All values below are estimates from a machine-learned model of what the named method would give, not calculations or measurements. Some random noise has been added.

Here the pairing energy for neutral pair from neutral constituents (positive means attraction) for the (N_P + Cl_i) complex in zinc-blende InP is given by estimated DFT-HSE06 as 0.6 eV.
The predicted binding energy Eb (energy released on pairing) for neutral defects for the Ba_Si-v_Si associate in 4H-silicon carbide, using estimated DFT-HSE06, is 3.22 eV.
In estimated DFT-HSE06, the E_bind (isolated defects minus complex) for neutral defects associated with a complex of a substitutional bromine impurity at the sulfur site and a sulfur vacancy in zinc-blende SZn (F-43m, cubic) is 1.26 eV.
In the case of the nearest-neighbour configuration of one bismuth atom in place of a host Mo atom and gallium on the Te sublattice in monolayer MoTe2, the complex binding energy (sum of the two neutral formation energies minus that of the neutral pair) from estimated DFT-HSE06 is about 0.98 eV.
Method: estimated DFT-HSE06; property: binding energy (positive if they attract) (between neutral defects); structure: the beryllium-hafnium pair (Be_{Cd}–Hf_{i}) in cubic CdTe; value: about 0.5 eV.
Turning to a vacancy on the titanium sublattice paired with a selenium substitutional on oxygen in rutile titanium dioxide, the estimated DFT-HSE06 E$_{b}$ (neutral defects, positive means attraction) amounts to about 5.8 eV.
The estimated DFT-HSE06 value of the E_bind (neutral defects, > 0 is attractive) for a complex of an Al-site vacancy and Ge on the Al site in zincblende AlAs (F-43m, #216) is 1.8 eV.
System: a B atom occupying an Al lattice site adjacent to an Al self-interstitial in aluminium nitride; functional: estimated DFT-HSE06; Eb for neutral defects (energy cost of separating the pair): 2.2 eV.
The short answer is that the estimated DFT-HSE06 complex binding energy (isolated defects minus complex) for neutral defects for Bi on O's site next to interstitial Zn in hexagonal La2O3 (P-3m1) is 3.5 eV.
